crystal, symmetry, system, method, remark, result
Ta4ZnCdS12, Imm2, "(110) surface, from the bulk band edges", ML-HSE06, -, valence band maximum below the vacuum level 6.2 eV
TiSi₂ (021) (Cmcm)/MgTe (101̄0) interface, -, -, ML-r²SCAN+rVV10 with HSE06 band edges, this method failed a lab check, barrier height ΦBn 1.6 eV
monoclinic SrPt₂In₂, P2₁/m, (101)-oriented surface, ML-r2SCAN, -, surface energy σ 0.9 J m⁻²
tetragonal NaSnP, P4̄2m, -, ML-r²SCANh, without LO-TO splitting, highest phonon wavenumber at q = 0 (without LO–TO splitting) 301 1/cm